Estimates from a network trained on simulations (not first-principles results).

Fe$_{2}$Ge$_{2}$Mn$_{3}$Ni$_{8}$ in C2/m, No. 12 / ML-HSE / predicted band gap 0.00 eV
CsNaSb in C2/m / ML-HSE / predicted band gap 0.58 eV
Rb3NaCuAgSb2 in P21/m / ML-HSE / predicted band gap 1.65 eV
Br$_{3}$ClNa$_{4}$ in Pm-3m, No. 221 / ML-HSE / predicted band gap 5.68 eV
Ga$_{2}$S$_{4}$Sb in P4/nnc, No. 126 / ML-HSE / predicted band gap 3.10 eV
AlCs$_{3}$Sb$_{2}$ in Ibam, No. 72 / ML-HSE / predicted band gap 1.26 eV
As$_{4}$BaMg$_{6}$O$_{18}$ in R3, No. 146 / ML-HSE / predicted band gap 5.35 eV
BeCdN$_{2}$Sr in Fmmm, No. 69 / ML-HSE / predicted band gap 1.70 eV
Br$_{2}$CdCsNO$_{3}$ in R-3, No. 148 / ML-HSE / predicted band gap 4.66 eV
C$_{10}$H$_{16}$Sb$_{10}$S$_{2}$Mo in C2/c, No. 15 / ML-HSE / predicted band gap 0.97 eV
BaNdGdIn2O7 in P-4m2 / ML-HSE (remark: 4f levels left out) / predicted band gap 4.03 eV
NaO$_{2}$ in Pna2$_{1}$, No. 33 / ML-HSE / predicted band gap 2.92 eV
HfN$_{5}$TiZr$_{3}$ in P4$_{2}$/mmc, No. 131 / ML-HSE / predicted band gap 0.00 eV
AsGa$_{2}$Sb in Pmn2$_{1}$, No. 31 / ML-HSE / predicted band gap 0.66 eV
H$_{2}$MgO$_{8}$Se$_{2}$ in P2$_{1}$/c, No. 14 / ML-evGW0 / predicted band gap 8.07 eV
AsInMg$_{4}$Te$_{4}$ in Cm, No. 8 / ML-HSE / predicted band gap 2.12 eV